Pt2B(0001)/Ga2Te5(101) by ML-r2SCAN+rVV10 (remark: this method failed a lab check) → work of separation 1.96 J m-2
Ca2SnO4(010)/Bi2Sn2O7(110) by ML-r2SCAN+rVV10 (remark: this method failed a lab check) → work of separation 1.37 J m-2
PtGeSe(010)/TiS2(0001) by ML-r2SCAN+rVV10 (remark: this method failed a lab check) → work of separation 0.40 J m-2
NbAs(001)/AgAlTe2(103) by ML-r2SCAN+rVV10 (remark: this method failed a lab check) → work of separation 2.37 J m-2
NaCl(100)/Ag(100) by ML-r2SCAN+rVV10 (remark: this method failed a lab check) → work of separation 0.47 J m-2
Pnma NdRhO3(100) on P-6m2 WC(11-20), fit 3 by ML-r2SCAN+rVV10 (remark: this method failed a lab check) → work of separation 3.99 J m-2
LaSe(100)/BaTi2O5(10-1) by ML-r2SCAN+rVV10 (remark: this method failed a lab check) → work of separation 1.50 J m-2
Sn(100)/Ag2F(01-11) by ML-r2SCAN+rVV10 (remark: this method failed a lab check) → work of separation 1.15 J m-2
P3121 GeO2(10-11) on P-3m1 SrMg2Sb2(0001) by ML-r2SCAN+rVV10 (remark: this method failed a lab check) → work of separation 1.85 J m-2
Hf5Al3N(0001)/InN(10-10) by ML-r2SCAN+rVV10 (remark: this method failed a lab check) → work of separation 3.65 J m-2
Pcca BiGaO3(100) on Ia-3 Y2O3(110) by ML-r2SCAN+rVV10 (remark: this method failed a lab check) → work of separation 1.69 J m-2
LaCu2(0001)/Cr2AlC(0001) by ML-r2SCAN+rVV10 (remark: this method failed a lab check) → work of separation 3.88 J m-2
hexagonal La(0001)/PrH2(110) by ML-r2SCAN+rVV10 (remark: this method failed a lab check) → work of separation 1.35 J m-2
Pm-3m NiAl(111) on P6/mmm LaGa2(10-12) by ML-r2SCAN+rVV10 (remark: this method failed a lab check) → work of separation 3.08 J m-2
I4/mmm Pt2Si(101) on C2/m As2Te3(001) by ML-r2SCAN+rVV10 (remark: this method failed a lab check) → work of separation 1.21 J m-2
HfIr3(110)/α-W(110), fit 4 by ML-r2SCAN+rVV10 (remark: this method failed a lab check) → work of separation 5.97 J m-2